ML estimates for materials that may not exist:

Calculations on AuAlSe2 in P4_2/m, tetragonal with ML-r2SCAN+rVV10 yield a mean lattice thermal conductivity with one isotope of each element at 300 K by the Boltzmann equation in r2SCAN of 2.43 W/(m K).
Calculations on ordered CsRbZr0.5Ti0.5O3 in Cmcm, orthorhombic (calculated at 300 K) with ML-r2SCAN yield an isotopically pure lattice thermal conductivity of 1.13 W/(m K).
Calculations on LaBi7C9SeO29 in P2_1/m, monoclinic (calculated at 300 K) with ML-r2SCAN yield an isotopically pure lattice thermal conductivity of 0.98 W/(m K).
Calculations on Ba(BF4)2 in Pnn2, orthorhombic (calculated at 300 K) with ML-r2SCAN yield an isotopically pure lattice thermal conductivity of 0.81 W/(m K).
With ML-r2SCAN, we obtain for Gd2P3N7 in C2/c, monoclinic (calculated at 300 K) an isotopically pure lattice thermal conductivity of 9.7 W/(m K).
With ML-r2SCAN+rVV10, we obtain for Nb2FeOsSb2 in R3m, rhombohedral (calculated at 300 K) an isotopically pure lattice thermal conductivity of 21.2 W/(m K).
With ML-r2SCAN, we obtain for Ta2Pd3Se8 in Pbcm a mean lattice thermal conductivity with one isotope of each element at 300 K by the Boltzmann equation in r2SCAN of 7.7 W/(m K).
Calculations on Y2O2S in P-3m1, trigonal (temperature: 300) with ML-r2SCAN yield a mean lattice thermal conductivity with one isotope of each element at 300 K by the Boltzmann equation in r2SCAN of 17.1 W/(m K).
Calculations on In2SiTe in Pbca, orthorhombic with ML-r2SCAN yield a mean lattice thermal conductivity with one isotope of each element at 300 K by the Boltzmann equation in r2SCAN of 2.65 W/(m K).
With ML-r2SCAN, we obtain for Cd5Te4S in I-4 (temperature: 300) a mean lattice thermal conductivity with one isotope of each element at 300 K by the Boltzmann equation in r2SCAN of 3.8 W/(m K).
With ML-r2SCAN, we obtain for PbSc2Se4 in Pnma (temperature: 300) a mean lattice thermal conductivity with one isotope of each element at 300 K by the Boltzmann equation in r2SCAN of 0.81 W/(m K).
With ML-r2SCAN+rVV10, we obtain for Rb2NaIn3Te6 in P-3m1, trigonal (temperature: 300) a mean lattice thermal conductivity with one isotope of each element at 300 K by the Boltzmann equation in r2SCAN of 0.88 W/(m K).
With ML-r2SCAN, we obtain for YEr4Lu3O12 in P4/nbm (at 300 K) an isotopically pure lattice thermal conductivity of 3.7 W/(m K).
Calculations on Dy2Be2TiO7 in P-42_1m, tetragonal (calculated at 300 K) with ML-r2SCAN yield an isotopically pure lattice thermal conductivity of 4.6 W/(m K).
With ML-r2SCAN+rVV10, we obtain for Cs2CeBr6 in P-3m1, trigonal (calculated at 300 K) an isotopically pure lattice thermal conductivity of 0.36 W/(m K).
With ML-r2SCAN+rVV10, we obtain for Cs2PdP2S6 in P2_1/c, monoclinic (calculated at 300 K) an isotopically pure lattice thermal conductivity of 0.60 W/(m K).
With ML-r2SCAN+rVV10, we obtain for AlSiSe3 in P-31m, trigonal (calculated at 300 K) an isotopically pure lattice thermal conductivity of 7.8 W/(m K).
With ML-r2SCAN, we obtain for TaNb2La3O12 in Cmcm, orthorhombic (temperature: 300) a mean lattice thermal conductivity with one isotope of each element at 300 K by the Boltzmann equation in r2SCAN of 2.18 W/(m K).
With ML-r2SCAN+rVV10, we obtain for ZnS2 in Pbca, orthorhombic (temperature: 300) a mean lattice thermal conductivity with one isotope of each element at 300 K by the Boltzmann equation in r2SCAN of 2.64 W/(m K).
With ML-r2SCAN, we obtain for ZnSiAsP in Cc, monoclinic (calculated at 300 K) an isotopically pure lattice thermal conductivity of 22.5 W/(m K).
Calculations on Rb3GaSe3 in C2/m, monoclinic (temperature: 300) with ML-r2SCAN+rVV10 yield a mean lattice thermal conductivity with one isotope of each element at 300 K by the Boltzmann equation in r2SCAN of 0.44 W/(m K).
With ML-r2SCAN, we obtain for SrHfInBO6 in P2_12_12, orthorhombic (calculated at 300 K) an isotopically pure lattice thermal conductivity of 3.4 W/(m K).
Calculations on NaZr2N3 in I4/mmm, tetragonal (temperature: 300) with ML-r2SCAN yield a mean lattice thermal conductivity with one isotope of each element at 300 K by the Boltzmann equation in r2SCAN of 16.5 W/(m K).
Calculations on Sr2Pd3O8 in R-3m (at 300 K) with ML-r2SCAN yield an isotopically pure lattice thermal conductivity of 19.9 W/(m K).
With ML-r2SCAN, we obtain for ordered Cu3Ta0.5Nb0.5S4 in P-4m2, tetragonal (calculated at 300 K) an isotopically pure lattice thermal conductivity of 4.2 W/(m K).
With ML-r2SCAN+rVV10, we obtain for Ni2NF in I4_1/amd, tetragonal a mean lattice thermal conductivity with one isotope of each element at 300 K by the Boltzmann equation in r2SCAN of 11.9 W/(m K).
With ML-r2SCAN, we obtain for AuPO3 in Pmma, orthorhombic a mean lattice thermal conductivity with one isotope of each element at 300 K by the Boltzmann equation in r2SCAN of 5.7 W/(m K).
With ML-r2SCAN, we obtain for Ba2InTaS6 in C2/m, monoclinic (calculated at 300 K) an isotopically pure lattice thermal conductivity of 1.13 W/(m K).
With ML-r2SCAN, we obtain for CaAs2Se4 in P4_12_12, tetragonal (calculated at 300 K) an isotopically pure lattice thermal conductivity of 0.88 W/(m K).
Calculations on Mg2InSbN4 in Pmn2_1, orthorhombic with ML-r2SCAN yield a mean lattice thermal conductivity with one isotope of each element at 300 K by the Boltzmann equation in r2SCAN of 51 W/(m K).
With ML-r2SCAN, we obtain for CaCdPd3O8 in R-3m, rhombohedral (calculated at 300 K) an isotopically pure lattice thermal conductivity of 15.8 W/(m K).
With ML-r2SCAN+rVV10, we obtain for ZrPaAl3PdO11 in P1, triclinic (temperature: 300) a mean lattice thermal conductivity with one isotope of each element at 300 K by the Boltzmann equation in r2SCAN of 7.9 W/(m K).